Learned estimates of DFT results for real and hypothetical materials:

Calculations on a-Co43Si14Te43 with ML-DFT-r2SCAN (remark: a learned potential made the glass) yield a static k value of 17.2.

With ML-DFT-r2SCAN, we obtain for a neutral vacant N site (VN) in As2 N1 Sr6 [P21/c] (N-rich growth conditions) an E_form of 2.37 eV.

Calculations on Pd on Na's site in KNa2BiO3 [Pmmn] with ML-r2SCAN with HSE06 band edges (remark: further charges may be stable) yield a trap level Et − Ev (+1/0) of 1.54 eV.

Calculations on As27 Ba2 Fe8 S9 Y12 [P4/mmm] with ML-DFT-r2SCAN yield an electrical resistivity at 300 K of 50 μΩ·cm.

Calculations on Al1 Ba4 Sb4 [P42/nmc] with ML-r2SCAN+rVV10 yield an estimated Eg of 0.00 eV.

With ML-DFT-r2SCAN, we obtain for amorphous SiO2/HfO2 with a mixed-oxide dipole layer (50% Gd, 50% Sc) (remark: a learned potential made the glass; this method failed a lab check; the HfO2 is largely crystalline) a threshold voltage shift ΔVth of -0.297 V.

With ML-DFT-HSE06, we obtain for Br1 C4 O4 Re1 [P21/c] an estimated Eg of 3.67 eV.

Calculations on the (0001) Nb7 Rh1 surface [R-3m] with ML-DFT-PBEsol yield a surface energy per unit area of 2.66 J/m^2.

Calculations on Co4Ag3SnRu3F25 [P2] with ML-r2SCAN+U yield an effective mass of a hole (m*h) of 17.3 mₑ.

With ML-r2SCAN+U, we obtain for Ca3Mg2Mn2Fe3O10 [Pm] an average linear thermal expansion coefficient at 300 K of 11.1 ×10⁻⁶ K⁻¹.

Calculations on Cr2 K2 S6 Th1 [C2/m] with ML-DFT-r2SCAN yield an effective mass of a hole (m*h) of 3.5 mₑ.

Calculations on Na3 Te6 Tl1 U2 [C2/m] with ML-DFT-HSE06 yield an estimated Eg of 0.75 eV.

Calculations on In0.9375Ga0.0625P0.5Sb0.5/InAs on InP(001) with ML-HSE06 + SOC (remark: this method failed a lab check) yield a VBM of In0.9375Ga0.0625P0.5Sb0.5 relative to InAs of 0.36 eV.

Calculations on the (001) Co1 Na2 Rh1 surface [Amm2] with ML-DFT-r2SCAN yield an O adsorption energy (r2SCAN) of -0.66 eV.

With ML-DFT-r2SCAN, we obtain for Ga2 O7 Sc2 Sr1 [R32] a static dielectric constant ε0 of 10.2.

With ML-DFT-r2SCAN, we obtain for In2AsP(001) with a Ti3Pt overlayer a γ_int of -0.24 J/m^2.

With an ML model of a learned potential, we obtain for a-Ge18Sb5Te62Se15 a mass per unit volume of 5.24 g/cm3.

With ML-r2SCAN+rVV10, we obtain for R-3m Ti8C5(0001) on Fd-3m HfW2(111) (remark: this method failed a lab check) a work of interfacial separation of 6.60 J/m^2.

Calculations on interstitial Mn (Mn_i) diffusion in Mn1 S2 Zn1 [P42/m] (ion charge: 2, path: the easiest) with ML-r2SCAN on a learned potential's paths yield a migration barrier Em of 0.82 eV.

With ML-DFT-HSE06, we obtain for Ba1 O7 Si2 Zr1 [P21/c] a high-frequency relative permittivity of 3.01.

With ML-r2SCAN+rVV10, we obtain for Fr1 Po1 Rb1 Se4 [P1] an effective mass of a hole (m*h) of 1.32 mₑ.

Calculations on CdSe(0001) with a Nb6C5 overlayer with ML-r2SCAN with HSE06 band edges (remark: this method failed a lab check) yield a Schottky barrier height for electrons of -0.40 eV.

Calculations on the NiCl2(0001) (R-3m)/Li2O(111) (Fm-3m) heterojunction with ML-r2SCAN+rVV10 with HSE06 band edges yield a VBM of NiCl2 relative to Li2O of -2.20 eV.

With ML-r2SCAN+rVV10, we obtain for VP(10-10) (P63/mmc) on top of LiTa3O8(110) (C2/c) (remark: this method failed a lab check) a work of interfacial separation of 0.83 J/m^2.

Calculations on N incorporated on the O sublattice (NO) in orthorhombic perovskite BiInO3 [Pna21] (in the growth limit that most favours this defect) with ML-r2SCAN with HSE06 band edges (remark: further charges may be stable) yield a formation energy with the Fermi level at midgap of 2.47 eV.

Calculations on MgB2S4 [Cmcm] with ML-DFT-HSE06 yield an estimated Eg of 2.68 eV.

With ML-DFT-r2SCAN, we obtain for Bi1 Cs4 Ni1 P3 Pd1 [Amm2] a B0 of 18.4 GPa.

Calculations on a-Hf30Fe23H47 (density 2.098 g/cm³) with ML-DFT-r2SCAN (remark: a learned potential made the glass) yield a static k value of 15.9.

With ML-r2SCAN+rVV10, we obtain for amorphous 29.9B2O3·58.4SiO2·11.7ZnO (remark: a learned potential made the glass) a Young's modulus of 41.6 GPa.

Calculations on Ni2 Sc1 Ti2 [P4/mbm] with ML-DFT-r2SCAN yield a modulus of elasticity in shear of 39.5 GPa.

Calculations on Te and Y on each other's sites in Cu1 O14 Tc2 Te2 Y2 [P-1] (charge: 0) with ML-DFT-r2SCAN yield a formation energy of a close antisite pair of 1.82 eV.

Calculations on Li on Mg's site in MgSnAsP [I212121] with ML-r2SCAN+rVV10 with HSE06 band edges (remark: further charges may be stable) yield a trap level Et − Ev (0/−1) of 0.05 eV.